At the ML-r2SCAN level, Li$_2$CaSiTe$_4$ (space group Pc) shows an elastic modulus of 24.5 GPa.
According to ML-r2SCAN, Y$_3$In$_2$Al$_2$ (space group C2/m) has an elastic modulus of 99 GPa.